Estimates for ideal, clean interfaces

Compound, Method, W_sep [J/m^2]
P-6m2 WC(10-10) covered by P63mc MoN(10-11), surrogate r2SCAN+rVV10, 4.3
Imm2 Cu2GeTe3(121) on Fm-3m Al(100), surrogate r2SCAN+rVV10, 1.12
P-3m1 Sc2C(01-11) covered by Fm-3m TiC(100), surrogate r2SCAN+rVV10, 2.47
R-3m KLaO2(10-14) on R-3m NaRhO2(0001), surrogate r2SCAN+rVV10, 0.65